Neural-network predictions for possibly hypothetical materials (not calculations):

crystal & space group & theory & shear modulus μ [GPa] \\
\hline
Sc3Cu2Ag & P4/mmm & ML-DFT (r2SCAN) & 41.6 \\